Estimates from a network trained on simulations for known or invented materials

We ran ML-HSE06 on amorphous MgO-SiO2-Al2O3 (molar ratio 70.2:23.4:6.4) (remark: a learned potential made the glass) and found that its estimated E_gap (incl. tail states) is 4.93 eV.
When amorphous Ge42Se32Si17Te9 is calculated with ML-r2SCAN+D3 (remark: a learned potential made the glass), the estimated Eg (without band tails) is 1.31 eV.
When amorphous Si69Y31 oxynitride with 32% N is calculated with ML-r2SCAN (remark: a learned potential made the glass), the estimated E_gap (incl. tail states) is 3.63 eV.
We ran ML-HSE06 on amorphous Se67S19Ga9Sb5 (remark: a learned potential made the glass) and found that its estimated Eg (without band tails) is 1.89 eV.
When amorphous Sc42Si40Mg18 oxide is calculated with ML-HSE06 (remark: a learned potential made the glass), the estimated E_gap (incl. tail states) is 5.49 eV.
We ran ML-HSE06 on amorphous Si0.9La0.05Ta0.05O1.41N0.4 (remark: a learned potential made the glass) and found that its estimated E_gap (incl. tail states) is 4.13 eV.
When amorphous Ge31Si24Se22Te17Sb6 is calculated with ML-HSE06 (remark: a learned potential made the glass), the estimated Eg (without band tails) is 1.58 eV.
We ran ML-HSE06 on amorphous S83Ge14Sb3 (remark: a learned potential made the glass) and found that its estimated Eg (without band tails) is 3.02 eV.
We ran ML-r2SCAN on amorphous As85Al15 oxynitride with 29% N (remark: a learned potential made the glass) and found that its estimated E_gap (incl. tail states) is 2.58 eV.
When amorphous Y2O3-Al2O3 (48 mol% Al2O3, balance Y2O3) is calculated with ML-r2SCAN (remark: a learned potential made the glass), the estimated E_gap (incl. tail states) is 4.18 eV.
When amorphous Si81Ti19 oxide is calculated with ML-r2SCAN (remark: a learned potential made the glass), the estimated E_gap (incl. tail states) is 3.82 eV.
When amorphous Si0.53Mg0.47O0.77N0.51 is calculated with ML-r2SCAN (remark: a learned potential made the glass), the estimated E_gap (incl. tail states) is 3.15 eV.